Estimates from a network trained on simulations for known or invented materials (not simulated directly):

Within ML-r²SCAN, Ti3Pd2Cu3 in #189 is found to have an interband ε2 (0.75 eV) of 53.
P6_3/mmc WB2(0001) with a P6/mmm ZrB2(10-11) overlayer was studied in ML-r2SCAN+rVV10, where its shortest distance across equals 2.20 Å.
HgNiSe2 in #14 was studied in ML-r2SCAN+rVV10, where its colour CIELAB (L*) equals 73.2.
Be4NiO5 in #31 was studied in ML-r2SCAN+U, where its estimated least direct gap equals 3.15 eV.
Within ML-r²SCAN, Ag4ZnCu7 in #12 is found to have an absorption of a small sphere in water (400 to 700 nm) of 33.1 μm²/μm³.
Within ML-GGA-PBEsol, La2FeCoAgGe2N6 in P-4m2 is found to have a states at Fermi level of 0.257 per eV per atom.
Substitutional N on the O site in yttrium tantalate in #13 (in the growth that favours it most) was studied in ML-r2SCAN with HSE06 band edges (remark: further charges may be stable), where its formation energy with Fermi level at valence band top (charge -1) equals 4.25 eV.
NiY2As2 in #72 was studied in ML-r²SCAN, where its mean interband ε2 from 800 to 2500 nm equals 15.0.
Within ML-r2SCAN+rVV10, F-43m NbFeSb(110) on I4/m Ba2CaWO6(101) is found to have an interface dipole of 3.33 eV.
Within ML-HSE06 + spin-orbit coupling, the In0.375Ga0.625As0.125Sb0.875–Ge heterointerface, pseudomorphic on InP(001) is found to have an estimated second layer's gap of 0.292 eV.
Within ML-r2SCAN+rVV10, LiBi3O5 in #12 is found to have an estimated least direct gap with spin-orbit coupling of 2.28 eV.
Within ML-r²SCAN, Ni3Th7 in P21/c is found to have an interband ε2 (1.5 eV) of 41.7.